Estimates, from a fitted model

# ML-estimated band gap E_g [eV]; ML-estimated Debye characteristic temperature [K]; ML-estimated thermal conductivity [W/(m K)]
RbTb₂AgSe₄: 1.75 204 1.11
Ga1.81Cu0.19S2.6: 2.54 304 2.84
Pb₀.₇Sr₀.₃S: 1.62 218 0.97
Li₂ZnSe₂ (Cmc2₁, orthorhombic): 3.21 308 3.06
Sr₀.₁₁Be₀.₈₉Fe₂O₄ (Pnma, orthorhombic): 1.96 628 7.2
Rb₃Ag₂Bi₅S₉.₅O₀.₅ (Pnnm, orthorhombic): 1.20 187 0.433
Pb₀.₈₂Sn₀.₁₈Se (Fm-3m, cubic): 0.04 175 1.28
P₅O: 1.38 314 6.5
GaAs₀.₇₂Bi₀.₂₈: 0.43 276 6.5
Ge₀.₈₄Sn₀.₁₆O₂: 4.33 638 21.0
Rb₃SrCu₇S₆: 1.72 244 0.59
NaPr₂TaO₆: 4.35 376 1.80
manganese(VI) oxide: 1.10 296 5.00
Tl₂Ge₂Se₇: 1.61 152 0.59
Pb₅H₁₁: 2.80 142 2.79
CsTbGeS4: 3.22 200 1.04